ML estimates for possibly hypothetical materials.

compound	space group	theory	remark	result
CdBi(PO4)Cl2	P-1	ML-r²SCAN+rVV10	-	incompressibility 41.7 GPa
amorphous Al43Si39Ti10Mg8 oxynitride with 6% N	-	ML-DFT-HSE06	a learned potential made the glass	estimated bandgap with tail states 3.99 eV